Estimates, from a fitted model

Columns: ML-estimated thermal conductivity [W/(m K)]; ML-estimated enthalpy of formation ΔH_f [eV/atom]; ML-estimated atomic volume [Å³]
Sn0.25Ge0.75O2: 27 -2.0 10.07
CsNa2I3: 0.67 -1.6 40.6
Ba3BiSb: 0.8 -1.1 43.7
La2P3H5O10: 2.6 -2.3 11.95
KY(MoO4)2: 3.1 -2.5 14.64
ZrCrSb: 4.9 -0.53 18.86
Nb9Fe2S6: 3.3 -0.8 16.50
Nd2Ge2O7: 2.2 -2.9 13.26